## tetragonal RaCrS₂ (space group P4/nmm)
ML-r2SCAN+rVV10 results
estimated Eg: 0.1 eV

## Sr5As4O15 (space group P-3m1), O migration by the vacancy mechanism, charge: -2, path: the easiest
ML-r2SCAN on a learned potential's paths results
migration energy: 0.6 eV

## tetragonal Pd₇SnSe₂ (space group I4/mmm)
ML-DFT (r2SCAN) results
elastic shear modulus: 30 GPa

## single-layer MoS₂ on a HfSiS electrode
ML-r2SCAN+rVV10 results
unrelaxed W_sep: 0.3 J m⁻²

## In₀.₃₇₅Ga₀.₆₂₅As₀.₃₇₅Sb₀.₆₂₅/AlSb heterostructure on a (001) InP substrate
ML-HSE06+SOC results
remark: this method failed a lab check
conduction band offset of AlSb with respect to In₀.₃₇₅Ga₀.₆₂₅As₀.₃₇₅Sb₀.₆₂₅: 0.4 eV

## tetragonal SnO (space group P4/nmm), O vacancy migration, path: the easiest
ML-r2SCAN+rVV10 on a learned potential's paths results
migration energy: 1.2 eV

## monoclinic TlNb₂S₆ (space group C2/m)
ML-r2SCAN+rVV10 results
remark: without LO-TO splitting
highest phonon wavenumber at q = 0 (without LO–TO splitting): 421 1/cm

## tetragonal NiCu₄Zn₂Si (space group P4/mmm)
ML-DFT (r2SCAN) results
plasma frequency ωp: 7.0 eV

## AgNbO₃/PbHfO₃ heterostructure on a (001) Ba₀.₅Ca₀.₅SnO₃ substrate
an ML model of a dielectric-dependent hybrid+SOC results
remark: this method failed a lab check
conduction band offset of PbHfO₃ with respect to AgNbO₃: 1.1 eV

## Sb contact to InGaP₂(110)
ML-DFT (r2SCAN) results
interfacial energy γ: 0.5 J m⁻²

## triclinic Na₅Fe₃Sb₂O₁₀ (space group P1)
ML-hybrid DFT (HSE06) results
electronic dielectric constant: 4.0

## monoclinic K₃RbLi₄Th₄Te₁₂ (space group Cm)
ML-r2SCAN+rVV10 results
conduction-band effective mass: 0.9 m_0

## monoclinic TmLuO₂(O₂) (space group P2₁/m)
ML-DFT (r2SCAN) results
effective mass of holes: 2.0 m_0

## orthorhombic Pd₂Si (space group Pnma)
ML-DFT (LDA) results
K0: 206 GPa

## a-Si₀.₃₂Sr₀.₂₉Y₀.₂₇Ti₀.₁₂O₁.₅₇₅
ML-DFT (r2SCAN) results
remark: a learned potential made the glass
formation energy: -3.4 eV per atom

## amorphous La54Sb23Sc23 oxide
ML-DFT (r2SCAN) results
remark: a learned potential made the glass
estimated electronic gap counting tail states: 3.7 eV